Surrogate-model predictions

Q: What does ML-estimated r2SCAN+rVV10 give for MgCu2-type ScNi2 (110)/α-CaF2 (110) (remark: this method failed a lab check: work of separation)?
A: The interface separation energy is 1.51 J/m².